Within ML-r2SCAN+U, AlW3O8 [P-1, #2] is found to have a predicted electronic band gap of 1.2 eV.

Within ML-r2SCAN meta-GGA, Sr2MgWO6 [P-1, #2] is found to have a predicted electronic band gap of 3.5 eV.

Within ML-r2SCANh, KTlTeF6 [P-31c, #163] is found to have a predicted electronic band gap of 4.7 eV.

Within ML-r2SCAN meta-GGA, Sc4RuAg3 [P4/mmm, #123] is found to have a predicted electronic band gap of 0.0 eV.